# A fitted model's guesses for possibly hypothetical materials (not simulated directly)

Calculations on the (310) face of ordered NaSi₀.₅Sn₀.₅ [Cmcm, No. 63] with ML-PBEsol yield a work function of 3.29 eV.

With ML-r2SCAN, we obtain for Cs₂LiHf₂VSiO₁₀ [C2/c, No. 15] (remark: without LO-TO splitting) a top optical phonon of 1039 cm-1.

Calculations on Cs2MgGe [Cmcm] (temperature: 300) with ML-r2SCAN yield a mean lattice thermal conductivity with one isotope of each element at 300 K by the Boltzmann equation in r2SCAN of 0.57 W/(m K).

With ML-r2SCAN, we obtain for Mo3ZnSi5 [Fdd2] a bulk modulus of 206 GPa.

Calculations on a Ti-for-As substitution (Ti_As) in CdGeAs₂ (cadmium germanium arsenide) [I4̄2d, No. 122] with ML-r²SCAN+rVV10 with HSE06 band edges (remark: further charges may be stable) yield a transition level above valence band (+1/0) of 0.15 eV.

With ML-r2SCAN, we obtain for amorphous Ni50B38P12 (remark: a learned potential made the glass; the modulus is about 15% above a fully relaxed glass's) a Young's modulus of 163 GPa.

Calculations on Ra₄Hf₃TiO₁₂ [P1̄, No. 2] with ML-r2SCAN yield a mean lattice thermal conductivity with one isotope of each element at 300 K by the Boltzmann equation in r2SCAN of 3.3 W/(m K).

Calculations on N₁₄H₁₂F₂MgO₆ [Pnma, No. 62] with ML-r²SCAN+rVV10 yield a mean electron mass of 11.5 m_e.

Calculations on CdSnTe₇Pd₅Au₂ [C2/c, No. 15] with ML-r²SCAN+rVV10 yield an estimated band gap of 0.00 eV.

Calculations on Cs₄Ag₂SbP [Amm2, No. 38] with ML-r²SCAN+rVV10 yield a mean electron mass of 0.44 m_e.

With ML-HSE06, we obtain for a vacancy on the Cu sublattice (V_Cu) in Y₃Cu₃As₄ [I4̄3d, No. 220] (remark: further charges may be stable) a transition level above valence band (0/-1) of 0.00 eV.

With ML-r2SCAN, we obtain for a-W₀.₇₆Nb₀.₁₇Mg₀.₀₇ (remark: a learned potential made the glass) a density of 15.33 g/cm³.

With ML-r²SCAN+rVV10, we obtain for Mo(110) deposited on MoB₂(011̄2) (remark: this method failed a lab check) a work of separation of 4.48 J/m².

With ML-r²SCAN+rVV10 with HSE06 band edges, we obtain for the As₂Te₃(201) [C2/m]/BaMoO₄(101) [I4₁/a] interface a valence offset (film less substrate) of 2.09 eV.

Calculations on Ba₇Y₉Ag₇Se₂₁S₃ [P1, No. 1] with ML-r2SCAN yield a static permittivity of 16.9.

Calculations on Ba₃InAlO₆ [R3̄c, No. 167] with ML-r2SCAN yield an electronic permittivity of 3.92.

With ML-r2SCAN, we obtain for NaGdMg₄O₁₂ [P2₁, No. 4] (calculated at 300 K) an isotopically pure lattice thermal conductivity of 5.5 W/(m K).

Calculations on a TiB₂ contact on InP(100) with ML-r²SCAN with HSE06 band edges (remark: this method failed a lab check) yield an electron barrier of 0.33 eV.

With ML-r2SCAN, we obtain for the (110) face of FeAgSn [F4̄3m, No. 216] a work function of 4.37 eV.

With ML-r²SCAN+rVV10, we obtain for Ag(111) deposited on α-cristobalite-structured SiO₂(101) (remark: this method failed a lab check) a work of separation of 0.30 J/m².

With ML-r²SCAN+rVV10 with HSE06 band edges, we obtain for Nb₃Ge(100) [Pm3̄n] on a ZnSiO₃(100) [C2/c] substrate (remark: this method failed a lab check) an electron barrier of 1.24 eV.

With ML-r2SCAN, we obtain for CaMoO₄ (calcium molybdate) [C2/m, No. 12] a mean electron mass of 2.9 m_e.

With ML-r²SCAN+rVV10, we obtain for Sr₂NiPt [R3m, No. 160] a plasma frequency of 2.63 eV.

With ML-r²SCAN+U, we obtain for the (010) face of LiFeP₂O₇ (lithium iron(III) pyrophosphate) [Aem2, No. 39] an ionization energy of 7.34 eV.

With ML-r²SCAN+rVV10, we obtain for amorphous Zn54La40Al6 oxide (remark: a learned potential made the glass) a Young's modulus of 81 GPa.

With ML-r²SCAN+rVV10 with HSE06 band edges, we obtain for P63/mmc NiSb(10-11) on Fm-3m NaCl(110) (remark: this method failed a lab check) an electron barrier of 2.41 eV.

Calculations on Na₆P₄O₁₀·4H₂O [P1̄, No. 2] with ML-r2SCAN yield an energy of formation of -1.76 eV/atom.

Calculations on TaPd₆Se₄ [P6̄m2, No. 187] with ML-r2SCAN yield a bulk modulus of 128 GPa.

With ML-r2SCAN, we obtain for O-form phosphorus pentoxide a hole mass of 9.5 m_e.

Calculations on an O-for-Cl substitution (O_Cl) in TaI₂Cl₂ [Immm, No. 71] with ML-HSE06 (remark: further charges may be stable) yield a transition level above valence band (+1/0) of 0.45 eV.

With ML-r2SCAN, we obtain for La2Dy2Pd3 [I213] a plasma frequency of 1.89 eV.

Calculations on Y in dilute solid solution in Sn (tin) [I4₁/amd, No. 141] with ML-r2SCAN yield a heat of solution from its element of -1.18 eV.